A fitted model's guesses (not first-principles results)

La2Ni4Ga3Al in I4/mmm by ML-r2SCAN => estimated E_g 0.00 eV
Sm2US5 in Pnma by ML-r2SCANh (remark: 4f levels left out) => estimated E_g 1.17 eV
Ti3NbIn2C2 in P3m1 by ML-r2SCAN+rVV10 => estimated E_g 0.00 eV
RbCrO2 in P63/mmc by ML-r2SCAN => estimated E_g 2.63 eV
BaLu2Na2Se in Pmmn by ML-r2SCAN+rVV10 => estimated E_g 0.00 eV
Zr3WOs3 in P3m1 by ML-r2SCAN => estimated E_g 0.00 eV
V2ZnO6 in P42/mnm by ML-r2SCAN => estimated E_g 0.98 eV
Ta3Ti3Mn2Nb6Pt10 in Cmmm by ML-r2SCAN => estimated E_g 0.00 eV